Machine-learning estimates for real and hypothetical materials:

a-K41Sb26Se14S19 by ML-r²SCAN+rVV10 (remark: a learned potential made the glass) => density 4.14 g/cm³
Co1 Gd1 O6 Sr3 in #167 by ML-DFT (r2SCAN) => shear modulus 71 GPa
a-Si0.53B0.47O1.284N0.321 by ML-r²SCAN+rVV10 (remark: a learned potential made the glass) => density 2.14 g/cm³
silver, dilute Ge solute by ML-DFT (r2SCAN) => heat of solution from its element 0.46 eV
amorphous 73SiO2-19SrO-8TiO2 (mol%) by ML-DFT (r2SCAN) (remark: a learned potential made the glass) => formation energy -3.02 eV/atom
Ta2Ni (101)/Ge4As2Te7 (0001) interface by ML-r²SCAN+rVV10 with HSE06 band edges (remark: this method failed a lab check) => electron barrier 0.18 eV
LaScO3/Ba0.5Ca0.5TiO3 interface (substrate: NdScO3(001)) by an ML model of a dielectric-dependent hybrid + spin-orbit coupling (remark: this method failed a lab check) => hole barrier from the first layer into the second -0.27 eV
Be4 Se3 Te1 in #25, (121)-oriented surface by ML-r²SCAN+rVV10 => surface energy 0.66 J/m²
Lu3Si5 on top of 6H-SiC (000-1) by ML-r²SCAN with HSE06 band edges (remark: this method failed a lab check) => electron barrier 1.49 eV
Ca12 Cr2 Cu6 Ni21 Si7 in #166 by ML-DFT (r2SCAN) => formation energy -0.36 eV per atom
F6 Se1 Zn1 in #148 by ML-hybrid DFT (HSE06) => estimated band gap 5.37 eV
As1 In1 Se1 Zn1 in #24 by ML-DFT (r2SCAN) => shear modulus 28.1 GPa
two-layer ZrGeTe4 slab by ML-r²SCAN+rVV10 (remark: this method failed a lab check) => work of separation 0.347 J/m²
film of crystalline OsRu on a-ZrO2 by ML-DFT (r2SCAN) (remark: a learned potential made the glass; this method failed a lab check) => effective work function 4.60 eV
In2 Pd1 Rh1 in #225 by ML-DFT (r2SCAN) => bulk modulus 153 GPa
Fe2 Mo1 P1 in #225, (100)-oriented surface by ML-DFT (r2SCAN) => work function 4.31 eV
Nb3Au2 on top of GaN (0001) by ML-r²SCAN with HSE06 band edges (remark: this method failed a lab check) => electron barrier 0.62 eV
AlP/Si0.65625Ge0.34375 interface (substrate: GaAs(110)) by ML-HSE06 + spin-orbit coupling (remark: this method failed a lab check) => hole barrier from the first layer into the second -1.08 eV
Ge2 Mg4 N3 Y2 Zr3 in #6 by ML-DFT (r2SCAN) => shear modulus 64 GPa
Ca4GaAl in P2/m by ML-DFT (r2SCAN) => plasma frequency 2.90 eV
Ba1 Gd14 H8 Zr1 in #164 by ML-DFT (r2SCAN) => resistivity at 300 K 120 μΩ cm
La2 O4 Sr1 in #141, V_O⁰ center, O-rich chemical potentials by ML-DFT (r2SCAN) => formation energy 6.61 eV
Bi1 Na2 Sb1 Se4 in #14, Te_Bi center, at the defect's most favorable μ limit by ML-r²SCAN+rVV10 with HSE06 band edges (remark: further charges may be stable) => formation energy with Fermi level in mid gap 0.73 eV
Ar1 Se3 Sn1 Te1 in #1 by ML-r²SCAN+rVV10 => estimated band gap 0.66 eV